| formula | space group | case | method | remark | result |
|---|---|---|---|---|---|
| C22H24N4O4Zn | P-1, no. 2 | - | ML-r2SCAN | - | bandgap (r2SCAN, SOC not included) 2.56 eV |
| BeZn3Te4 | I-42m, no. 121 | - | ML-r²SCAN+rVV10 and r²SCAN | - | vibrational frequency with the highest IR intensity 417 cm^-1 |
| Cu3Ni2Sn | P4/mmm | - | ML-r2SCAN | - | transverse contraction ratio 0.377 |
| Sr9SbAs2P3 | P3m1, no. 156 | - | ML-r²SCAN + SOC | - | VB spin-splitting coefficient α 0.1019 eV Å |
| NiCrN2 | I-42d, no. 122 | - | ML-r2SCAN | - | reflectivity (650 nm) 49.2 % |
| Mn2CuBe7Ni2 | R-3m, no. 166 | - | ML-r2SCAN | - | J_s 0.115 T |
| ZrSiBPd2 | Pnnm, no. 58 | - | ML-r2SCAN | - | Pugh's ductility index (B/G) 2.41 |
| Fe5CuGe6 | P2/m, no. 10 | - | ML-r2SCAN | probably metallic, and in good metals electrons carry most of the heat | theoretical minimum κ_L 1.08 W/m·K |
| FrRe3PdO6F14 | P31m, no. 157 | - | ML-HSE06 | - | estimated minimum direct band gap with spin-orbit coupling 3.75 eV |
| Sc2Ni3Ge | Cm, no. 8 | (001) slab | ML-r2SCAN | - | directionally averaged tensile surface stress 1.72 N/m |
| Ca2NiGe3 | Fmmm | - | ML-r2SCAN | - | elastic constant C66 32.3 GPa |
| MgZr2O6 | P4_2/mnm, no. 136 | T = 300 K | ML-r2SCAN | - | κ_L at 100 nm grain size 3.62 W/m·K |
| YAgTeS | P2_1/c, no. 14 | - | ML-r2SCAN | - | phonon free energy F_ph(600 K) -199 meV atom⁻¹ |
| Y3NiHfN5 | R3m | - | ML-r2SCAN | - | DOS effective mass m*_DOS (holes) 1.97 m0 |
| Cs8AuTl3In5Ga3 | R3c, no. 161 | - | ML-r²SCAN+rVV10 | - | Young's modulus E 19.1 GPa |
| Sc5MgRh4 | P4/mmm, no. 123 | - | ML-r2SCAN | - | imaginary dielectric function ε_2 (interband only) at 5 eV 12.0 |